Surrogate-model predictions

Q: What does ML-HSE06 give for a F interstitial beside Nb substituting for Hf in m-HfO2 (remark: shallow levels aren't counted)?
A: The (0/-1) level measured from the valence band maximum is 3.97 eV.

Task: estimate the ML-HSE06 result for the Cu_C-Ga_Si complex in 3C-SiC (remark: shallow levels aren't counted).
Answer: transition level below conduction band (0/-1) 0.99 eV